crystal	space group	system	theory	result
TlScSe2	R-3m	at 300 K	ML-r²SCAN+rVV10	lattice thermal conductivity without isotope scattering 1.73 W/m-K
Mg3SiSn2TeP5	P-1	temperature: 300	ML-r²SCAN+rVV10	lattice contribution to the thermal conductivity at room temperature (directional average, single isotope per element, r2SCAN + BTE) 4.8 W/m-K